Source of all values: a machine-learned model estimating the named method's output, not calculations or measurements. Some random noise has been added.

For a defect pair of cadmium substituting for silicon and zirconium substituting for germanium in zincblende Si0.5Ge0.5 (ordered arrangement of the alloy atoms), we find the ML-predicted DFT-HSE06 binding energy (positive if they attract) (between neutral defects) to be about 0.79 eV.
Next is the boron–selenium complex (Bᵢ–Se_Ge) in diamond-cubic germanium, where ML-predicted DFT-HSE06 puts the binding energy (energy cost of separating the pair) for neutral pair from neutral constituents at about 1.8 eV.
In the case of a Zr-for-Si substitution next to a C interstitial defect in zinc-blende Si0.5Ge0.5 (chemically ordered alloy), the E_bind (positive if bound) for neutral defects from ML-predicted DFT-HSE06 is 2.0 eV.
Going by ML-predicted DFT-HSE06, the attachment energy (one extra neutral interstitial joining a neutral cluster, positive if bound) for the defect in diamond cubic elemental silicon made by adding an interstitial fluorine atom to the Be3V complex should be 3.8 eV.
The binding energy (positive if they attract) (between neutral defects) that ML-predicted DFT-HSE06 assigns to an interstitial palladium atom adjacent to an interstitial platinum atom in Si is about 1.4 eV.
ML-predicted DFT-HSE06 | the vacancy-centred In2SnV cluster in diamond cubic silicon (remark: all defects neutral) | total vacancy-dopant binding energy | about 4.7 eV
Estimated total binding energy for the vacancy-dopant cluster B3CV in diamond-cubic Ge (No. 227) (remark: all defects neutral) (ML-predicted DFT-HSE06): 0.3 eV.
For reference, the ML-predicted DFT-HSE06 pair binding energy (positive means attraction) for neutral pair from neutral constituents for F on Si's site next to interstitial Au in diamond cubic Si (Fd-3m) is 3.5 eV.
If you need the binding energy of the added interstitial for a single silver interstitial attached to the Al3V cluster in diamond cubic Si (Fd-3m) (remark: all defects neutral), ML-predicted DFT-HSE06 gives 3.0 eV.
For the overall cluster binding energy (all species neutral, positive when more stable than the fully separated parts) for a cluster of two Te and two S substituted next to a vacancy in silicon-I, the ML-predicted DFT-HSE06 value is 11.4 eV.
The ML-predicted DFT-HSE06 result for the binding energy (positive if they attract) (between neutral defects) of the (B_i + Mo_Si) complex in Si (silicon) is about 2.9 eV.
